Rough figures, taken from calculations and perturbed at random

approximate r2SCAN run on GaP (space group F-43m), Se migration by the vacancy mechanism, zinc-blende, on P's site, paired with a vacancy of P, charge +2 (remark: The guest and the vacancy have formal charges of one sign, so they may repel, and be kept together only by the definition; The lowest form's or the saddle's largest moves, in the smaller cell and then in HSE06, add up to over 0.8 Å, so HSE06's value is less sure) finished: diffusion barrier (in all three dimensions) = 3.05 eV
approximate r2SCAN run on wurtzite GaN, Zr_int with charge +2 finished: migration barrier (within the (0 0 1) plane) = 1.47 eV
approximate r2SCAN run on wurtzite AlN, Ag in interstitial configuration [+1] finished: long-range migration barrier (within the (0 0 1) plane) = 1.09 eV
approximate HSE06 run on La2O3, vacancy-mediated Al_La (V_La partner), q = -3, hexagonal (remark: The lowest form's or the saddle's largest moves, in the smaller cell and then in HSE06, add up to over 0.8 Å, so HSE06's value is less sure) finished: hopping barrier for long-range diffusion (within the (0 0 1) plane) = 1.46 eV
approximate r2SCAN run on SnO2 (space group P42/mnm), interstitial He diffusion, rutile, charge 0 finished: hopping barrier for long-range diffusion (along [0 0 1]) = 0.35 eV
approximate HSE06 run on SrTiO3 (space group I4/mcm), Zr_int in charge state +4, tetragonal finished: migration energy (in all three dimensions) = 3 eV
approximate r2SCAN run on ZrO2 (space group P21/c), In migration by the interstitial mechanism, monoclinic, charge +3 finished: migration barrier (within the (-1 0 2) plane) = 3.03 eV
approximate r2SCAN run on CaF2, mobile interstitial Au in the -1 charge state, fluorite-type (remark: In r2SCAN a form with the displaced host atom further from the guest, or the host further rearranged, lies up to 0.6 eV below the lowest compact form; The lowest form's or the saddle's largest moves, in the smaller cell and then in HSE06, add up to over 0.8 Å, so HSE06's value is less sure) finished: migration energy (within the (1 1 1) plane) = 0.34 eV
approximate r2SCAN run on C (space group Fd-3m), migration of interstitial Co, diamond-cubic, charge 0, unpaired electrons: 1 finished: migration barrier (in all three dimensions) = 0.34 eV
approximate HSE06 run on rhombohedral LaAlO3, interstitial Zr atom carrying total charge +4 (remark: In r2SCAN a form with the displaced host atom further from the guest, or the host further rearranged, lies up to 0.5 eV below the lowest compact form) finished: energy barrier for diffusion (excluding formation) (in all three dimensions) = 3.45 eV
approximate HSE06 run on Sc2O3, 0 state of interstitial Zn, bixbyite finished: energy barrier for diffusion (excluding formation) (in all three dimensions) = 1.18 eV
approximate HSE06 run on 4H-SiC, As_Si–V_Si complex carrying total charge -2, unpaired electrons: 1 finished: migration energy (within the (0 0 1) plane) = 2.86 eV